{"compound": "rhombohedral N4NaTi3", "space_group": "No. 166", "method": "ML-DFT-r2SCAN", "plasma frequency [eV]": 3.0}
{"compound": "trigonal C15FeGe16", "space_group": "No. 156", "method": "ML-DFT-r2SCAN", "formation energy per atom [eV/atom]": 0.2}
{"compound": "Sn–Hf–O glass (29.3 at.% Sn, 4 at.% Hf and 66.7 at.% O)", "method": "ML-r²SCAN+rVV10", "remark": "a learned potential made the glass", "formation energy per atom [eV/atom]": -2.0}
{"compound": "fcc Cu(111) on monoclinic BiSe2(100)", "method": "ML-r²SCAN+rVV10", "remark": "this method failed a lab check", "work of separation (WoS) [J/m2]": 1.6}
{"compound": "rhombohedral BaO6PbZr2", "space_group": "No. 146", "method": "an ML model of an optimally tuned hybrid with spin-orbit coupling", "predicted Eg [eV]": 4.7}
{"compound": "monoclinic BiHgIn2Te4", "space_group": "No. 12", "method": "ML-r²SCAN+rVV10", "compression modulus [GPa]": 38}
{"compound": "β-Ga0.75Al1.25O3/β-Ga1.5Al0.5O3, coherently strained to (001)-oriented β-Al0.75In0.25GaO3", "method": "an ML model of a dielectric-dependent hybrid+SOC", "remark": "this method failed a lab check", "valence band lineup (β-Al1.25Ga0.75O3 measured from β-Al0.5Ga1.5O3) [eV]": -0.2}
{"compound": "cubic Mn", "space_group": "No. 225", "system": "dilute limit of Ge doping", "method": "ML-DFT-r2SCAN", "solution energy E_sol (elemental solute reference) [eV]": -0.5}
{"compound": "SnB7Rh21Au", "space_group": "Cm", "system": "(11-2) surface", "method": "ML-DFT-r2SCAN", "work function [eV]": 4.9}
{"compound": "orthorhombic Hf2RuSi4", "space_group": "No. 38", "method": "ML-DFT-r2SCAN", "plasma frequency [eV]": 3.7}
{"compound": "orthorhombic FePdV6", "space_group": "No. 63", "method": "ML-DFT-r2SCAN", "plasma frequency [eV]": 3.3}
{"compound": "monoclinic Mg3N4Zr2", "space_group": "No. 10", "method": "ML-DFT-r2SCAN", "predicted Eg [eV]": 0.0}